1. Zn7Tm(111) surface (No. 225): ML-r²SCAN γ_surf 1.0 J/m²
2. InLiSeS (No. 8): ML-r2SCAN+rVV10 E_f -1.1 eV atom⁻¹